Neural-network predictions for known or invented materials (not first-principles results)

ML-r2SCAN with HSE06's shift run on amorphous Pb90Hf10 oxide (remark: a learned potential made the glass; this method failed a lab check) finished: estimated optical gap E_opt from Tauc extrapolation = 2.68 eV
ML-hybrid DFT (HSE06) run on SrCaIn2Br6 (space group P21) finished: estimated band gap = 3.92 eV
ML-hybrid DFT (HSE06) run on SrCu(CO3)2 (space group P-1) finished: estimated band gap = 3.90 eV
ML-DFT (r2SCAN) run on Re (space group P63/mmc), dilute La solute finished: solution energy relative to the elemental solute = 4.64 eV
ML-r2SCAN+U run on Zr7SnO16 (space group P1, No. 1), for T = 300 K finished: κ_lat without phonon-isotope scattering = 5.5 W/(m K)
ML-hybrid DFT (HSE06) run on Fe6OF11 (space group Cm, No. 8) finished: high-frequency dielectric constant = 2.68
ML-DFT (r2SCAN) run on Hf3Zr5O15 (space group P1) finished: high-frequency dielectric constant = 5.94
ML-HSE06+SOC run on In0.25Ga0.75As0.3125Sb0.6875/InP0.5Sb0.5 on InAs(001) (remark: this method failed a lab check) finished: valence band offset ΔE_v (positive if lower in the second layer) = 0.19 eV